Estimates, from a fitted model

ML-estimated highest phonon frequency [wavenumbers]:
O2 Pd1 S1 is 903
O4 Ru1 Si1 is 969
Sn0.87Ge0.13 is 186
Cu2 Fe3 Na1 O18 Se4 is 972
Rb6MnBr8 is 147
BaH2F4 is 1917
Er1 Mg1 O3 is 649
Cs1 O12 Ta3 Zr2 is 964
Cl6 Ir1 Li2 is 396
Mo1.25W0.75Se4 is 348
La2Hf2O4.95Te0.05S2 is 643
I6 Rb3 Sc1 is 198
Be2 Eu1 Sb2 (P-3m1, no. 164) is 431
Mo2 Na2 O7 is 949
K1 S11 Sm1 Sn3 Tl12 is 289
Co1 H1 O5 Sb2 is 1639